HfCo3Al2 in P4/mmm by ML-DFT (r2SCAN) → absorption of a small sphere in water (400 to 700 nm) 13.9 μm²/μm³
FeNb2SiB8 in P6/mmm by ML-DFT (r2SCAN) → absorption of a small sphere in water (400 to 700 nm) 14.0 μm²/μm³
monoclinic Y8Ge7Ir2Ru in C2/m, No. 12 by ML-DFT (r2SCAN) → absorption of a small sphere in water (400 to 700 nm) 13.8 μm²/μm³
trigonal Pd6RhSr2 in P-3m1, No. 164 by ML-DFT (r2SCAN) → absorption of a small sphere in water (400 to 700 nm) 19.3 μm²/μm³
tetragonal Sc2Hf2Mg in I4/mmm, No. 139 by ML-DFT (r2SCAN) → absorption of a small sphere in water (400 to 700 nm) 18.0 μm²/μm³
tetragonal ordered YGa2.5Al0.5 in I4/mmm, No. 139 by ML-DFT (r2SCAN) → absorption of a small sphere in water (400 to 700 nm) 10.0 μm²/μm³
tetragonal BiInY in P4/nmm, No. 129 by ML-r²SCAN+rVV10 → absorption of a small sphere in water (400 to 700 nm) 14.6 μm²/μm³
CaSc2HfP4 in P2/m by ML-DFT (r2SCAN) → absorption of a small sphere in water (400 to 700 nm) 14.0 μm²/μm³